Approximate values from a learned model for known or invented materials (not simulated directly).

interface of Ca0.5Ba0.5TiO3 with AgTaO3 on a (001) Ba0.5Pb0.5TiO3 substrate by an ML model of a dielectric-dependent hybrid + spin-orbit coupling (remark: this method failed a lab check) => conduction band offset (AgTaO3 relative to Ba0.5Ca0.5TiO3) 0.24 eV
interface of PbTiO3 with CaTiO3 on a (001) KNbO3 substrate by an ML model of a dielectric-dependent hybrid + spin-orbit coupling (remark: this method failed a lab check) => conduction band offset (CaTiO3 relative to PbTiO3) 0.26 eV
PbSnO3/SrZr0.5Ge0.5O3 on NdScO3(001) by an ML model of a dielectric-dependent hybrid + spin-orbit coupling (remark: this method failed a lab check) => conduction band offset (SrZr0.5Ge0.5O3 relative to PbSnO3) 2.47 eV
BiGa0.75Sc0.25O3/BaSnO3 on SrTiO3(001) by an ML model of a dielectric-dependent hybrid + spin-orbit coupling (remark: this method failed a lab check) => conduction band offset (BaSnO3 relative to BiGa0.75Sc0.25O3) -1.18 eV